Surrogate-model predictions

c-indium oxide, F–Be defect pair (F$_{\mathrm{O}}$–Be$_{\mathrm{In}}$) by surrogate HSE06 (remark: shallow levels aren't counted) -> ε(+/0) − E$_v$ 0.75 eV
rutile germanium dioxide, F–Zr defect pair (F$_{\mathrm{i}}$–Zr$_{\mathrm{Ge}}$) by estimated HSE06 (remark: shallow levels aren't counted) -> ε(+/0) − E$_v$ 0.38 eV